Sr4AuBi2 intermetallic (space group No. 166)
functional: ML-r2SCAN+rVV10
Debye temperature: 158 K